Approximate values from a learned model for materials that may not exist

When AlGaAs2 (001) covered by lutetium monosilicide is calculated with ML-r²SCAN, the interface energy is -0.17 J/m².
We ran ML-r²SCAN on LaMn7B2CN2 in Cmmm (remark: without LO-TO splitting) and found that its highest zone-center phonon is 820 cm⁻¹.